Machine-learning estimates for known or invented materials (not first-principles results):

| Compound | Symmetry | Method | Predicted band gap [eV] |
|---|---|---|---|
| PtBaSeO6 | P312, trigonal | ML-HSE06 | 3.76 |
| AuBiOSe | P2_1, monoclinic | ML-HSE06 | 1.79 |
| Zr2NaN3 | P-3m1, trigonal | ML-DD-r2SCANH with spin-orbit coupling | 2.81 |
| lithium aluminum hydroxide chloride | P6_3/mcm, hexagonal | ML-HSE06 | 6.76 |
| Mg4As2O9 | P-3c1, trigonal | ML-DD-r2SCANH with spin-orbit coupling | 7.10 |
| OsRhYS5 | P6_3mc, hexagonal | ML-HSE06 | 0.43 |
| AlZn2LiS4 | I-42m, tetragonal | ML-HSE06 | 4.09 |
| ZrNbWN5 | Pbca | ML-DD-r2SCANH with spin-orbit coupling | 2.06 |
| CrTeO4 | C2/m, monoclinic | ML-HSE06 | 2.42 |
| ordered CdGeAs0.5P1.5 | Pc, monoclinic | ML-HSE06 | 1.47 |
| RuZnLaBaO6 | P1, triclinic | ML-HSE06 | 2.63 |
| HgBa2F6 | P-3m1, trigonal | ML-HSE06 | 4.92 |